## zinc (space group Fm-3m), dilute S dopant
ML-r²SCAN results
enthalpy of solution from the pure element: 0.71 eV

## Y3Al2CrO9 (space group P2_1/c)
ML-r²SCAN results
ε_inf: 4.20